Estimates, from a fitted model

material=B$_{4}$NiY, property=ML-estimated Debye temperature Θ_D, value=740 K
fwiw the ML-estimated Debye temperature of Ir3Sn is 363 kelvin
Just to confirm, the room-temperature ML-estimated characteristic Debye temperature of BaRh$_{2}$Si$_{2}$ is 330 kelvins.
Moreover, Bi$_{0.48}$Pb$_{1.52}$Au has an ML-estimated Debye temperature θ_D of 122 kelvins.